Neural-network predictions for known or invented materials (not simulated directly).

- RuSi15C16 (space group P3m1, #156): ML-r²SCANh estimated energy gap 1.6 eV
- NaCe11MoO23 (space group P21/c): ML-r²SCAN+U estimated energy gap 0.3 eV
- Al4Zn3Ga8Te3As12 (space group P-1): ML-r²SCAN estimated energy gap 1.2 eV
- LaSnSbO6 (space group P312, #149): ML-r²SCAN estimated energy gap 4.0 eV